Machine-learning estimates, not calculations

Cu (001) bonded to NiGe (011) (MnP type) by ML-r2SCAN+rVV10 (remark: this method has passed no lab check, and failed one on pairs that react) -> work of separation 2.6 J/m²
cubic TbHg (100) deposited on rhombohedral perovskite LaCuO3 (11-20) by ML-r2SCAN+rVV10 -> work of separation 5.56 J/m²
cementite-type Cr3C (011) deposited on cubic Nb3Ge (100) by ML-r2SCAN+rVV10 -> work of separation 4.91 J/m²
I41/amd CaCrO4(100) on Fm-3m Li3Sb(110) by ML-r2SCAN+rVV10 -> work of separation 1.45 J/m²